Fe3Sb2O4Br4 [Cmce], Br vacancy | ML-r2SCAN+rVV10 with HSE06 band edges (remark: further charges may be stable) | donor level (0/+1) above E_v: 1.91 eV
ordered Ga0.25Al0.75N [Pm], Si dopant on an Al site | ML-hybrid DFT (HSE06) (remark: further charges may be stable) | donor level (0/+1) above E_v: 4.91 eV
MoSeS [P-6m2], In on Se's site | ML-hybrid DFT (HSE06) (remark: further charges may be stable) | donor level (0/+1) above E_v: 0.28 eV
NbS3 [P21/c], As dopant on a S site | ML-r2SCAN+rVV10 with HSE06 band edges (remark: further charges may be stable) | donor level (0/+1) above E_v: 0.45 eV